HfSiO₄ covered by crystalline ScCo
functional: ML-r2SCAN
remark: a learned potential made the glass; this method failed a lab check
effective work function: 3.8 eV

YMn₂Co₂CuInSn₂ in P3m1
functional: ML-r2SCAN, quasi-harmonic to first order
average linear CTE at room temperature (r2SCAN): 15 ppm/K

Al₄Sb₃As in P4̄3m, silicon on the aluminum site, Δμ at the growth limit of lowest defect ΔH_f
functional: ML-r2SCAN+rVV10 with HSE06 band edges
remark: further charges may be stable
formation energy for E_F in the middle of the band gap: 0.8 eV

BaVSe3 in P63/mmc
functional: ML-r2SCAN
ΔH_f: -1.5 eV per atom

Bi₂Se₃(0001)/As₂Se₃(010) heterojunction
functional: ML-r2SCAN+rVV10 with HSE06 band edges
valence band offset ΔE_v (positive if lower in As₂Se₃): -0.2 eV

LaOF(101)/SrO(100) heterojunction
functional: ML-r2SCAN+rVV10 with HSE06 band edges
valence band offset ΔE_v (positive if lower in SrO): -0.9 eV

KCaAlF₆ in P321, (101̄0)-oriented surface, from the bulk band edges
functional: ML-HSE06
ionization potential: 10.3 eV

Nb₂Cr₂Ga₂MoO₁₅ in P4₂/m
functional: ML-HSE06
high-frequency dielectric constant: 5.9

K₄CSbO₆ in C2
functional: ML-r2SCAN
electron effective mass: 1.8 mₑ

FrPdCr2O8 in Pm
functional: ML-r2SCAN
effective mass of holes: 5 mₑ

La₄Co₃O₉ in Pnma
functional: ML-r2SCAN
electron effective mass: 1.8 mₑ

HfO₂ covered by largely disordered Cr₃Ca
functional: ML-r2SCAN
remark: a learned potential made the glass
work of adhesion W_ad for rigid separation: 3.8 J m-2